Properties predicted by machine learning for known or invented materials (not calculations)

ML-r²SCAN run on AlCu3SiSe5 (111) surface (Cc, no. 9) finished: surface energy = 0.38 J/m²
ML-r²SCAN run on ZrSc3Nb4B12 (zirconium scandium niobium boride) (Amm2, no. 38), (001) facet finished: adsorption energy of H by r2SCAN = -1.10 eV
ML-r²SCAN run on crystalline ZrC on amorphous HfSiO4 with 7 O/nm² between them (remark: a learned potential made the glass; this method failed a lab check) finished: effective work function = 4.04 eV
ML-r2SCAN+rVV10 run on Rb2GdYSe4 (rubidium gadolinium yttrium selenide) (P-3m1, no. 164) finished: electron effective mass = 0.66 electron masses